Estimated by a model fitted to DFT

Q: What does surrogate r2SCAN+rVV10 give for hexagonal YCo5(10-10) on a monoclinic indium niobate (010) substrate (remark: this method failed a lab check: work of separation)?
A: The work per unit area to separate the interface into two free surfaces is 2.4 J/m^2.

Q: What does surrogate r2SCAN+rVV10 give for platinum(001)/Mo-terminated rhombohedral MoB2-structured molybdenum diboride (0001) (remark: this method has passed no lab check, and failed one on pairs that react)?
A: The reversible work per unit area to separate the interface into two free surfaces is 5.94 J/m^2.

Task: estimate the surrogate r2SCAN+rVV10 result for F-43m BP(111)A on P63/mmc WSe2(0001).
Answer: work per unit area to separate the interface into two free surfaces 0.74 J/m^2

Q: What does surrogate r2SCAN+rVV10 give for cubic nickel disilicide (111) on a cubic sodium(111) substrate?
A: The work per unit area to separate the interface into two free surfaces is 1.39 J/m^2.

Task: estimate the surrogate r2SCAN+rVV10 result for P63/mmc V2AlC(10-10) on P63/mmc Al5C3N(0001) (remark: this method failed a lab check: work of separation).
Answer: work per unit area to separate the interface into two free surfaces 1.07 J/m^2

Task: estimate the surrogate r2SCAN+rVV10 result for cubic MgCu2(100) on a tetragonal platinum(II) sulfide (101) substrate (remark: this method failed a lab check: work of separation).
Answer: work per unit area to separate the interface into two free surfaces 2.29 J/m^2

Q: What does surrogate r2SCAN+rVV10 give for tetragonal Gd2BiO2(103) on a rhombohedral KYS2(10-14) substrate (remark: this method failed a lab check: work of separation)?
A: The work per unit area to separate the interface into two free surfaces is 1.03 J/m^2.

Q: What does surrogate r2SCAN+rVV10 give for orthorhombic CaTi2O4(010) on a cubic polonium(100) substrate?
A: The work per unit area to separate the interface into two free surfaces is 1.4 J/m^2.